Approximate values from a learned model for real and hypothetical materials (not calculations)

formula  symmetry  system  method  remark  result
ScPdZn  P63/mmc  -  ML-r2SCAN meta-GGA  -  free-carrier plasma frequency 5.18 eV
amorphous As23Sb21Te56  -  -  ML-r²SCAN+rVV10  a learned potential made the glass  elastic modulus 20.6 GPa
Rb2NpSbTe4  P2/m  -  ML-r²SCAN+rVV10  -  hole mass 2.33 m₀
β-Al1.5Ga0.5O3/β-Al1.25In0.5Ga0.25O3 on β-Ga2O3(−201)  -  -  an ML model of a dielectric-dependent hybrid+SOC  this method failed a lab check  valence-band edge of the first layer above that of the second layer -0.47 eV
non-crystalline HfYAlSiON (16.4 at.% Hf, 11.2 at.% Y, 7.2 at.% Al, 5.2 at.% Si, 37.7 at.% O and 22.2 at.% N)  -  -  ML-r²SCAN with HSE06's shift  a learned potential made the glass; this method failed a lab check  predicted E_Tauc 3.84 eV
Na2RaSnS4  I-42m  (100) slab  ML-r2SCAN meta-GGA  -  E_vac − E_VBM 6.32 eV
non-crystalline Ge-As (16 at.% As, balance Ge)  -  -  ML-r²SCAN+rVV10  a learned potential made the glass  formation energy relative to the pure elements 0.16 eV/atom
Ti3ZnSnAs  P-3m1  -  ML-r2SCAN meta-GGA  -  bulk modulus K 113 GPa